## Ag2MgO2 (C2/m)
ML-r2SCAN+rVV10 results
heat of formation: -1.26 eV per atom

## RuAl on GaSb(001)
ML-r2SCAN results
γ$_{int}$: 0.90 J m⁻²

## MgSeO4 (P2/c), Mg and Se on each other's sites, charge: 0
ML-r2SCAN results
formation energy of a close antisite pair: 3.81 eV

## amorphous germanium lead oxide (Pb/(Ge+Pb) = 0.09)
ML-r2SCAN results
remark: a learned potential made the glass
low-frequency dielectric constant: 6.94